Neural-network predictions for known or invented materials.

film of VB (001) on HfGeTe4 (010)
functional: ML-r2SCAN+rVV10
remark: this method failed a lab check
ideal work of separation (W_sep): 1.5 J/m2

film of PtCoO2 (01-12) on Ti3AlC2 (0001), fit 2
functional: ML-r2SCAN+rVV10
remark: this method failed a lab check
ideal work of separation (W_sep): 4.8 J/m2

film of Cr2AlC (10-10) on CuAu (110), fit 3
functional: ML-r2SCAN+rVV10
remark: this method failed a lab check
ideal work of separation (W_sep): 2.3 J/m2

film of SrMg2Sb2 (0001) on XeF2 (110)
functional: ML-r2SCAN+rVV10
remark: this method failed a lab check
ideal work of separation (W_sep): 1.7 J/m2

film of Ir (111) on AlGaAs2 (100) [zincblende (110)]
functional: ML-r2SCAN+rVV10
remark: this method failed a lab check
ideal work of separation (W_sep): 2.8 J/m2

P42/nmc Zn3P2(100) on Fm-3m Rb2S(111)
functional: ML-r2SCAN+rVV10
remark: this method failed a lab check
ideal work of separation (W_sep): 0.6 J/m2

C2/m CoGe(110) on I41/amd ZrSiO4(100)
functional: ML-r2SCAN+rVV10
remark: this method failed a lab check
ideal work of separation (W_sep): 1.0 J/m2

film of SrMg (111) on CoAl2O4 (100)
functional: ML-r2SCAN+rVV10
remark: this method failed a lab check
ideal work of separation (W_sep): 2.8 J/m2

film of AlB2-type YSi2 (10-11) on Ti3InN (100)
functional: ML-r2SCAN+rVV10
remark: this method failed a lab check
ideal work of separation (W_sep): 2.7 J/m2

film of ZrRu (100) on Pd3Te2 (010)
functional: ML-r2SCAN+rVV10
remark: this method failed a lab check
ideal work of separation (W_sep): 3.5 J/m2

R-3m KErS2(10-11) on F-43m GaAs(110)
functional: ML-r2SCAN+rVV10
remark: this method failed a lab check
ideal work of separation (W_sep): 0.4 J/m2

film of PdHg (101) on Bi2Se3 (0001)
functional: ML-r2SCAN+rVV10
remark: this method failed a lab check
ideal work of separation (W_sep): 0.6 J/m2

film of TiIr3 (110) on ZnSb (001)
functional: ML-r2SCAN+rVV10
remark: this method failed a lab check
ideal work of separation (W_sep): 3.2 J/m2

Pmn21 Cu3PSe4(010) on R-3m Ca2PI(0001)
functional: ML-r2SCAN+rVV10
remark: this method failed a lab check
ideal work of separation (W_sep): 0.2 J/m2

I4/mcm Ta5Si3(110) on P6/mmm TaB2(10-11)
functional: ML-r2SCAN+rVV10
remark: this method failed a lab check
ideal work of separation (W_sep): 4.1 J/m2

film of Ba2OTe (001) on Ga2AsP (001) [zincblende (100)], fit 4
functional: ML-r2SCAN+rVV10
remark: this method failed a lab check
ideal work of separation (W_sep): 0.5 J/m2

film of BeTe (110) on AuBr (001)
functional: ML-r2SCAN+rVV10
remark: this method failed a lab check
ideal work of separation (W_sep): 0.2 J/m2

film of ZrNi3 (10-10) on MgCl2 (0001)
functional: ML-r2SCAN+rVV10
remark: this method failed a lab check
ideal work of separation (W_sep): 0.4 J/m2

film of KBr (100) on orthorhombic BiVO4 (010)
functional: ML-r2SCAN+rVV10
remark: this method failed a lab check
ideal work of separation (W_sep): 0.4 J/m2

P42/mcm AgTaF6(001) on I41/amd ZrSiO4(100)
functional: ML-r2SCAN+rVV10
remark: this method failed a lab check
ideal work of separation (W_sep): 0.8 J/m2

film of Fe3Al2Si4 (010) on Ca2PI (0001)
functional: ML-r2SCAN+rVV10
remark: this method failed a lab check
ideal work of separation (W_sep): 0.5 J/m2

P63/mmc La(0001) on I-42d AgInTe2(001)
functional: ML-r2SCAN+rVV10
remark: this method failed a lab check
ideal work of separation (W_sep): 2.2 J/m2

film of Ba2Nb5O9 (001) on rhombohedral GeTe (11-20)
functional: ML-r2SCAN+rVV10
remark: this method failed a lab check
ideal work of separation (W_sep): 0.9 J/m2

film of TaAs2 (20-1) on cubic CdSe (100), fit 3
functional: ML-r2SCAN+rVV10
remark: this method failed a lab check
ideal work of separation (W_sep): 0.8 J/m2